Formula & Space group & System & Method & Remark & Result \\
\hline
Mg$_2$TiRh$_2$Au & P4/mmm & - & ML-r2SCAN meta-GGA & - & plasma energy in r2SCAN 4.4 eV \\
Sc5Si2 & C2/c & (22-1) surface & ML-r2SCAN meta-GGA & - & surface energy 1.5 J/m2 \\
amorphous WHfC (atomic ratio W:Hf:C = 66:24:10) & - & - & ML-r2SCAN meta-GGA & a learned potential made the glass & density 16.1 g/cm³ \\
Y$_6$MgAlGe$_3$Ir$_9$ & P1 & - & ML-r2SCAN meta-GGA & - & plasma frequency 2.5 eV \\